| Crystal | Space group | Method | Remark | Predicted a_V (lowest direct gap) [eV] |
|---|---|---|---|---|
| Ga4SnTe7 | No. 31 | ML-r²SCAN+rVV10 | - | 1.85 |
| SrPd(AsO4)2 | No. 12 | ML-r2SCAN meta-GGA | - | -0.90 |
| Ba2Y2Zr2Ge2O13 | No. 1 | ML-r2SCAN meta-GGA | - | -2.64 |
| BaCa2Sc2O6 | No. 139 | ML-r2SCAN meta-GGA | - | -0.92 |
| RbMgBr3 | No. 194 | ML-r²SCAN+rVV10 | - | -2.66 |
| Na2V19Si2O34 | No. 1 | ML-r²SCAN+U | - | 1.02 |
| VSiO3 | No. 2 | ML-r2SCAN meta-GGA | - | -1.38 |
| Ba3GeSe5 | No. 215 | ML-r2SCAN meta-GGA | - | 0.63 |
| K10Li2BeBi7Br24 | No. 1 | ML-r²SCAN+rVV10 | - | 0.56 |
| AgNa3Li12Ge4O16 | No. 87 | ML-r2SCAN meta-GGA | - | -2.09 |
| La4HfTiS10 | No. 62 | ML-r2SCAN meta-GGA | - | 1.11 |
| PtGe2S6 | No. 146 | ML-r²SCAN+rVV10 | - | 1.01 |
| ZnGaAlTe3Se | P1 | ML-r²SCAN+rVV10 | - | 0.12 |
| RuP2 | Pnnm | ML-r2SCAN meta-GGA | - | -1.07 |
| Mg4BeZnS6 | No. 62 | ML-r²SCAN+rVV10 | - | -1.13 |
| CsLuO2 | No. 194 | ML-r2SCAN meta-GGA | - | -0.16 |
| C13H12CrO5 | No. 2 | ML-r²SCAN+rVV10 | - | 0.11 |
| Hf2TiRh4Sb4 | No. 121 | ML-r2SCAN meta-GGA | - | -1.17 |
| Cd4TePt12Se12S3 | No. 41 | ML-r²SCAN+rVV10 | - | -1.59 |
| LiNiInF6 | Cmmm | ML-r²SCAN+U | - | -0.95 |
| Mn2AsPH2O10 | No. 2 | ML-r²SCAN+U | - | -1.20 |
| SrSn2Br6·5H2O | No. 15 | ML-r²SCAN+rVV10 | - | 1.13 |
| RbAg2TaS4 | No. 40 | ML-r²SCAN+rVV10 | - | 0.69 |
| ReSbSiO8 | No. 20 | ML-r²SCAN+rVV10 | - | -0.10 |
| SrHo2SiO6 | No. 5 | ML-r2SCAN meta-GGA | 4f levels left out | -4.23 |
| Rb2SrBeH6 | No. 36 | ML-r2SCAN meta-GGA | - | 0.19 |
| Cs3RbBa3Ir2O15 | P-1 | ML-r2SCAN meta-GGA | - | 0.22 |
| Hf3Pd4Sb4 | I-42m | ML-r2SCAN meta-GGA | - | -1.02 |
| Ba3WN4 | No. 61 | ML-r2SCAN meta-GGA | - | -1.06 |
| La7Cl12 | No. 146 | ML-r2SCAN meta-GGA | - | -0.27 |
| Zn2Si2Te6 | No. 148 | ML-r²SCAN+rVV10 | - | 1.67 |
| Ba2YSO6 | No. 225 | ML-r²SCAN+U | - | -1.82 |